Surrogate-model predictions

Formula, Method, Remark, Result
I41md TaP(103) on Fm-3m Ir2P(111), estimated r²SCAN+rVV10, -, work per unit area to separate the interface into two free surfaces 3.25 J m-2
Fe₄N(110) [Pm3̄m]/CaCN₂(011̄2) [R3̄m] junction, estimated r²SCAN+rVV10, this method failed a lab check: work of separation, work per unit area to separate the interface into two free surfaces 1.49 J m-2
BaNb₄O₆(001) [P4/mmm]/CoSi(100) [P2₁3] junction, estimated r²SCAN+rVV10, -, work per unit area to separate the interface into two free surfaces 2.14 J m-2
Ca(001) on NiSi(011) (MnP structure), estimated r²SCAN+rVV10, "this method has passed no lab check, and failed one on pairs that react", reversible work per unit area to separate the interface into two free surfaces 2.36 J m-2
ScS(100) [Fm3̄m]/KI(100) [Fm3̄m] junction, estimated r²SCAN+rVV10, this method failed a lab check: work of separation, work per unit area to separate the interface into two free surfaces 0.2 J m-2
YB₁₂(111) [Fm3̄m]/TiIr₃(111) [Pm3̄m] junction, estimated r²SCAN+rVV10, -, work per unit area to separate the interface into two free surfaces 5.98 J m-2
ScSe(100) [Fm3̄m]/ZnSe(100) [F4̄3m] junction, estimated r²SCAN+rVV10, this method failed a lab check: work of separation, work per unit area to separate the interface into two free surfaces 1.06 J m-2
Ca(111) on Ga2O3(100) (β-gallia structure), estimated r²SCAN+rVV10, this method failed a lab check: a work of adhesion's change between two substrates, reversible work per unit area to separate the interface into two free surfaces 1.31 J m-2